ML estimates (not simulated directly)

## Ca2Zn7Al3 [P2/m]
ML-DFT-r2SCAN results
imaginary part of the interband dielectric function at 0.75 eV: 45.0